Estimated by a model fitted to DFT

According to estimated HSE06, substitutional Al on the W site complexed with substitutional Si on the W site (AlW–SiW) in 2H-WS2 in P6_3/mmc has a binding energy (positive if they attract) (Al_W(-1) + Si_W(0) → Al_W–Si_W(-1)) of 0.25 eV.
According to ML-estimated HSE06, substitutional Al on the Zr site complexed with a Ni interstitial (Al_Zr–Ni_i) in baddeleyite (ZrO2) (remark: shallow levels aren't counted) has a transition level above valence band (0/-1) of 3.52 eV.
According to ML-predicted HSE06, substitutional S on the O site complexed with substitutional Sr on the Hf site (SO–SrHf) in HfZrO4 in Pc (long-range-ordered alloy) (remark: shallow levels aren't counted) has a transition level above valence band (-2/-3) of 5.58 eV.
According to surrogate HSE06, substitutional In on the Ga site complexed with substitutional W on the Ga site (InGa–WGa) in GaN has a binding energy (positive if they attract) (Fermi level at the conduction band's bottom) of 0.05 eV.